# Surrogate-model predictions for possibly hypothetical materials (not calculations)

Formula & Space group & Theory & Estimated band gap [eV] \\
\hline
Ag$_2$ZnPtS$_4$ (silver zinc platinum sulfide) & R-3m, rhombohedral & ML-HSE & 0.7 \\
MgIn$_4$I$_6$ (magnesium indium iodide) & P4/mnc, tetragonal & ML-HSE & 2.0 \\
C$_6$H$_9$N$_2$O$_5$P & Cc, monoclinic & ML-HSE & 4.6 \\
N$_6$I$_6$ & P2$_1$/c, monoclinic & ML-HSE & 2.6 \\
Si$_2$BAs & I-42d, tetragonal & ML-evGW0 & 0.9 \\
C$_{18}$H$_{38}$N$_4$O$_7$ & C2, monoclinic & ML-HSE & 6.4 \\
Pb$_3$SnTe$_4$ (lead tin telluride) & P4/mmm, tetragonal & ML-HSE & 0.6 \\
Se$_{16}$H$_{26}$B$_2$N$_2$O$_8$ & P1, triclinic & ML-HSE & 1.5 \\
Mg4Be2SiSn2S12 & R3 & ML-DD-r2SCANH with spin-orbit coupling & 3.5 \\
LiFeSeO & Pmm2, orthorhombic & ML-HSE & 1.7 \\
AgLaO2 & I-42d & ML-HSE & 2.5 \\
K2Li2USe4 & #12 & ML-HSE06 with spin-orbit coupling & 2.3 \\